Machine-learning estimates, not calculations

| compound | space group | system | method | migration barrier [eV] |
|---|---|---|---|---|
| BeO | P63mc | I migration by the interstitial mechanism, wurtzite, charge 0 | ML-predicted DFT-HSE06 | 1.64 |
| GaAs | F-43m | Mn migration by the vacancy mechanism, zinc-blende, on Ga's site, paired with a vacancy of Ga, charge -3 | estimated DFT-HSE06 | 2.04 |
| zirconia | P4_2/nmc | diffusion of interstitial tin, tetragonal, charge state +2 | ML-estimated DFT-r2SCAN | 1.76 |
| silicon carbide | F-43m | diffusion of the Ti_C-V_C complex, 3C, charge state -2 | ML-estimated DFT-HSE06 | 4.81 |
| yttrium fluoride | Pnma | diffusion of interstitial hafnium, orthorhombic, charge state +4 | surrogate DFT-r2SCAN | 2.41 |
| yttrium oxyfluoride | R-3m | diffusion of interstitial silicon, rhombohedral, charge state 0 | surrogate DFT-HSE06 | 1.46 |
| nickel disilicide | Fm-3m | diffusion of the Hf_Ni-V_Ni complex, fluorite-type | estimated DFT-r2SCAN | 2.96 |
| gallium phosphide | F-43m | diffusion of interstitial palladium, zinc-blende, charge state +2 | ML-estimated DFT-r2SCAN | 0.67 |
| Al2O3 | C2/m | As migration by the vacancy mechanism, θ-phase, on O's site, paired with a vacancy of O, charge +1 | estimated DFT-r2SCAN | 3.33 |
| platinum | Fm-3m | diffusion of interstitial fluorine, fcc | surrogate DFT-r2SCAN | 0.97 |
| zinc telluride | F-43m | diffusion of the W_Zn-V_Zn complex, zinc-blende, charge state -3 | ML-predicted DFT-r2SCAN | 1.57 |
| titanium dioxide | I4_1/amd | diffusion of interstitial nickel, anatase, charge state +1 | ML-estimated DFT-r2SCAN | 0.69 |